Rough figures, taken from calculations and perturbed at random.

The short answer is that the approximate r2SCAN+rVV10 with HSE06 band edges conduction band step from SiSe<sub>2</sub> to HfSe<sub>3</sub> for orthorhombic silicon diselenide (110) covered by monoclinic hafnium triselenide (001) is -1.5 eV.
Next is orthorhombic scandium(III) telluride (001) covered by orthorhombic strontium stannate (001), where approximate r2SCAN+rVV10 with HSE06 band edges puts the conduction band step from Sc<sub>2</sub>Te<sub>3</sub> to SrSnO<sub>3</sub> at -0.32 eV.
In the approximate r2SCAN+rVV10 with HSE06 band edges description of spinel zinc thioaluminate (111) covered by xenotime terbium phosphate (100) (remark: 4f levels left out), the conduction band step from ZnAl<sub>2</sub>S<sub>4</sub> to TbPO<sub>4</sub> is 1.5 eV.
Within the approximate r2SCAN+rVV10 with HSE06 band edges approximation, the conduction band step from KLaTe<sub>2</sub> to BaSiN<sub>2</sub> for Cmce BaSiN2(010) on R-3m KLaTe2(11-20) takes the value about 2.6 eV.
For a system consisting of orthorhombic AlInN<sub>2</sub>(100) [wurtzite (11-20)] covered by tetragonal hafnium oxide (001), the approximate r2SCAN+rVV10 with HSE06 band edges conduction band step from AlInN<sub>2</sub> to HfO<sub>2</sub> is 1.84 eV.
We consider hexagonal molybdenum ditelluride (0001) covered by rhombohedral RbPrSe<sub>2</sub>(10-14) (remark: 4f levels left out), for which the approximate r2SCAN+rVV10 with HSE06 band edges conduction band step from MoTe<sub>2</sub> to RbPrSe<sub>2</sub> is 1.32 eV.
